Estimated by a model fitted to DFT

According to ML-DFT-HSE06, P migration by the interstitial mechanism in Ge [Fd-3m] (diamond-cubic, charge -1) has a migration barrier of 0.67 eV.